Formula & Symmetry & System & Method & Remark & Result \\
\hline
Ta7B4C4 & Immm & neutral Ta vacancy, Ta-rich & ML-r2SCAN meta-GGA & - & E$_f$ 3.84 eV \\
NiGeO$_2$(1 1 $\bar{1}$) & C2/m, no. 12 & - & ML-r2SCAN+U & - & VBM depth below vacuum 5.36 eV \\
Y2Au2In & P4/mbm & - & ML-r2SCAN meta-GGA & - & bulk modulus B 88 GPa \\
3C-SiC (110)–Ti$_2$N interface & - & - & ML-r2SCAN with HSE06 band edges & this method failed a lab check & electron barrier height 0.49 eV \\
FeHS & Pnnm & - & ML-HSE06 hybrid DFT & - & predicted bandgap 1.66 eV \\
melt-quenched amorphous Fe$_{0.78}$B$_{0.15}$Si$_{0.07}$ & - & - & ML-r2SCAN meta-GGA & a learned potential made the glass; the modulus is about 15% above a fully relaxed glass's & elastic modulus 167 GPa \\
glassy La$_{0.58}$Sb$_{0.28}$Se$_{0.14}$ & - & - & ML-HSE06 hybrid DFT & a learned potential made the glass & predicted electronic band gap ignoring tail states 2.58 eV \\
amorphous SiO2/HfO2 with an oxide layer of 50% B and 50% P & - & - & ML-r2SCAN meta-GGA & a learned potential made the glass; this method failed a lab check; the HfO2 is largely crystalline & ΔVt -0.355 V \\
I4/mmm Sr$_2$TiO$_4$ (001)/Fm$\bar{3}$m Mg$_2$Sn (110) interface, coincidence cell 2 & - & - & ML-r2SCAN+rVV10 with HSE06 band edges & - & hole barrier from the film into the substrate -3.59 eV \\
Ga$_7$Co$_7$Cu$_5$Ni$_{14}$Au$_2$ & P$\bar{3}$m1, no. 164 & - & ML-r2SCAN+rVV10 & - & bulk modulus B 190 GPa \\
Ag$_2$CdSiS$_4$ & Pmn2$_1$, no. 31 & Pr on the Cd site (Pr$_{\mathrm{Cd}}$), at the defect's most favorable μ limit & ML-r2SCAN with HSE06 band edges & further charges may be stable & formation energy with the Fermi level at midgap 1.11 eV \\
(KH$_4$)$_2$C$_6$O$_8$K$_6$ & Pnnm, no. 58 & - & ML-r2SCAN+rVV10 & - & average electron effective mass 1.90 m_e \\
La$_2$NiPtS$_6$(0 1 1) & P2$_1$/c, no. 14 & - & ML-r2SCAN meta-GGA & - & surface energy γ 0.70 J/m² \\
Li2Mg3Si2 & R3m & P on Si's site, in the growth that favours it most & ML-r2SCAN with HSE06 band edges & further charges may be stable & formation energy with the Fermi level at midgap 0.41 eV \\
CSn$_2$Al$_2$(0 0 1) & I4/mmm, no. 139 & - & ML-r2SCAN meta-GGA & - & vacuum work function 4.58 eV \\
ordered Hg$_{0.25}$Zn$_{0.75}$SiSb$_2$ & P$\bar{4}$, no. 81 & - & ML-r2SCANh & - & predicted bandgap 1.08 eV \\